formula & space group & system & method & remark & result \\
\hline
tetragonal Ag1 Al1 Mn5 O12 & I4$_1$md, No. 109 & - & ML-r2SCAN & - & predicted band gap E$_g$ 0.50 eV \\
tetragonal Au1 Br1 Cl1 I1 Rb4 & P4/mmm, No. 123 & - & ML-r2SCAN+rVV10 & without LO-TO splitting & highest phonon wavenumber at q = 0 (without LO–TO splitting) 153 1/cm \\
glassy Sb$_{11}$Se$_{10}$Si$_{30}$Te$_{49}$ & - & - & ML-r2SCAN+D3 & a learned potential made the glass & formation energy per atom (ΔE$_f$) -0.04 eV/atom \\
Ti$_3$InN (100) with a Nd (0001) overlayer & - & - & ML-r2SCAN+rVV10 & this method failed a lab check & W$_{sep}$ 2.53 J/m² \\
BCl3 & P63/m & (11-23) surface & ML-r2SCAN+rVV10 & - & E$_{vac}$ − E$_{VBM}$ 7.89 eV \\
monoclinic Ca11 Ga14 O32 & C2, No. 5 & Ga-on-Ca antisite defect & ML-DD-RSH-CAM & further charges may be stable & (-/0) level relative to the valence band maximum 5.54 eV \\
cubic Pt1 W3 & Pm-3n, No. 223 & - & ML-PBEsol+SOC & - & room-temperature resistivity 50 μΩ·cm \\
Mg3Zn6CdHg2Se12 & Cc & Rh on Cd's site & an ML model of the study of a defect (r2SCAN+rVV10, against HSE06's band edges, with one trapped carrier's self-interaction removed) & further charges may be stable & defect formation energy at mid-gap under the most favorable growth conditions 1.44 eV \\